C16H28O2Se2Hf4 (P-1)
functional: ML-r2SCAN+rVV10
mean electron effective mass: 5.9 electron masses

K5Ge3 (C2), (201) surface
functional: ML-r2SCAN
surface energy: 0.17 J/m²